At the ML-DFT-r2SCAN level, a neutral O vacancy defect (Vac_O) in SrMg2Si2O7 (space group Cmcm) (O-rich) shows an E_f of 5.9 eV.
At the ML-r2SCAN, quasi-harmonic to first order level, Hf2Al3Fe (space group P4332) shows a mean linear thermal expansion coefficient at 300 K from r2SCAN of 9 ×10⁻⁶ K⁻¹.